{"compound": "MnNd₂BaSe₅", "space_group": "I4/mcm", "system": "at a temperature of 300 K", "method": "ML-r2SCAN", "thermal diffusivity due to phonons [mm²/s]": 0.61}
{"compound": "Bi₂NdO₄Br", "space_group": "P4/mmm", "system": "at a temperature of 300 K", "method": "ML-r2SCAN", "thermal diffusivity due to phonons [mm²/s]": 3.16}
{"compound": "Sr6Sn2Ge", "space_group": "P-62m", "system": "at 300 K", "method": "ML-r2SCAN", "thermal diffusivity due to phonons [mm²/s]": 0.80}
{"compound": "BaSrAg2Sb2", "space_group": "C2", "system": "at 300 K", "method": "ML-r2SCAN+rVV10", "thermal diffusivity due to phonons [mm²/s]": 1.02}
{"compound": "Ni₂Tl₃CaF₁₅", "space_group": "C2/c", "system": "at a temperature of 300 K", "method": "ML-r2SCAN", "thermal diffusivity due to phonons [mm²/s]": 0.59}
{"compound": "PtCaGd₂O₆", "space_group": "P2₁/c", "system": "at a temperature of 300 K", "method": "ML-r2SCAN+U", "thermal diffusivity due to phonons [mm²/s]": 1.21}
{"compound": "BiNi2S4", "space_group": "P2/m", "system": "at 300 K", "method": "ML-r2SCAN", "thermal diffusivity due to phonons [mm²/s]": 1.83}
{"compound": "WHfGe₂O₇", "space_group": "C2", "system": "at a temperature of 300 K", "method": "ML-r2SCAN+U", "thermal diffusivity due to phonons [mm²/s]": 1.56}
{"compound": "Al₃Na₄Ge₃O₁₂Cl", "space_group": "P4̄3n", "system": "at a temperature of 300 K", "method": "ML-r2SCAN", "thermal diffusivity due to phonons [mm²/s]": 2.35}
{"compound": "Bi₇Tl₈LaO₂₄", "space_group": "I4̄", "system": "at a temperature of 300 K", "method": "ML-r2SCAN", "thermal diffusivity due to phonons [mm²/s]": 0.48}
{"compound": "Ca₃Ge₂O₇", "space_group": "Cmc2₁", "system": "at a temperature of 300 K", "method": "ML-r2SCAN", "thermal diffusivity due to phonons [mm²/s]": 1.87}
{"compound": "GaSrF₅", "space_group": "C2/c", "system": "at a temperature of 300 K", "method": "ML-r2SCAN", "thermal diffusivity due to phonons [mm²/s]": 0.87}
{"compound": "SnTiMnO₆", "space_group": "P4₂nm", "system": "at a temperature of 300 K", "method": "ML-r2SCAN+U", "thermal diffusivity due to phonons [mm²/s]": 5.5}
{"compound": "W₂AgBiO₈", "space_group": "C2/m", "system": "at a temperature of 300 K", "method": "ML-r2SCAN", "thermal diffusivity due to phonons [mm²/s]": 0.56}
{"compound": "Te₂Se₂O₃", "space_group": "P1̄", "system": "at a temperature of 300 K", "method": "ML-r2SCAN+U", "thermal diffusivity due to phonons [mm²/s]": 1.02}
{"compound": "ScGaCO", "space_group": "R-3m", "system": "at 300 K", "method": "ML-r2SCAN", "thermal diffusivity due to phonons [mm²/s]": 4.8}